ML-r2SCAN+U predicts that NaZn₃Cr₂W₂F₁₉ (I4/mmm, tetragonal) has an enthalpy of formation of -2.71 eV atom⁻¹.